crystal & space group & method & small-sphere absorption in water over the 400–700 nm range [μm²/μm³] \\
\hline
HfCo$_2$GaAl$_4$ & I4/mmm, no. 139 & ML-DFT (r2SCAN) & 13.1 \\
Y$_2$RhCu$_6$ & Pbam, no. 55 & ML-DFT (r2SCAN) & 17.0 \\
Cr$_2$NiRh & P4/mmm, no. 123 & ML-DFT (r2SCAN) & 8.75 \\
HfNiGa$_4$ & Cmcm, no. 63 & ML-DFT (r2SCAN) & 10.1 \\
ScSi$_2$ & I4$_1$22, no. 98 & ML-DFT (r2SCAN) & 12.1 \\
Tm$_2$ReGe$_6$ & Pbam, no. 55 & ML-DFT (r2SCAN) & 9.6 \\
Mn2Pd4AlP & R-3m & ML-DFT (r2SCAN) & 20.1 \\
La2Ir3AgSb4 & P-4m2 & ML-DFT (r2SCAN) & 15.6 \\
Mg$_4$ZnSn & P4/mmm, no. 123 & ML-DFT (r2SCAN) & 7.66 \\
Co$_3$PtTi & Pm$\bar{3}$m, no. 221 & ML-DFT (r2SCAN) & 8.98 \\
ZnIn$_2$Cu$_{18}$AgGe$_2$ & R$\bar{3}$m, no. 166 & ML-DFT (r2SCAN) & 20.5 \\
La4AsTe3 & Cmmm & ML-r2SCAN+rVV10 & 10.4 \\
Hf$_2$IrPd & Cmcm, no. 63 & ML-DFT (r2SCAN) & 15.8 \\
LaNi$_6$Ge$_3$Zn & P$\bar{6}$m2, no. 187 & ML-DFT (r2SCAN) & 18.0 \\
ScTa$_{14}$Al$_3$Pd$_7$Pt$_7$ & I4$_1$/a, no. 88 & ML-DFT (r2SCAN) & 13.2 \\
Nb$_2$Zn$_3$Ni$_9$C$_4$ & Pm$\bar{3}$m, no. 221 & ML-DFT (r2SCAN) & 15.8 \\
La2GeAg3Al4 & P-4m2 & ML-DFT (r2SCAN) & 16.1 \\
Y$_5$NbRh$_6$ & P4/mmm, no. 123 & ML-DFT (r2SCAN) & 18.5 \\
Ca$_6$Zn$_7$InCu$_8$Pt$_6$ & Pmmm, no. 47 & ML-DFT (r2SCAN) & 24.8 \\
Zn$_2$Mg$_3$P$_4$Al & P$\bar{4}$m2, no. 115 & ML-DFT (r2SCAN) & 3.91 \\
LaZrSc$_7$Ge$_{16}$ & P6$_2$22, no. 180 & ML-DFT (r2SCAN) & 11.9 \\
Mo$_5$Ge$_3$C & P6$_3$/mcm, no. 193 & ML-DFT (r2SCAN) & 13.5 \\
Dy4InPd & Pnma & ML-DFT (r2SCAN) & 20.4 \\
Y$_3$Pt$_2$Mg & P4/mmm, no. 123 & ML-DFT (r2SCAN) & 27.3 \\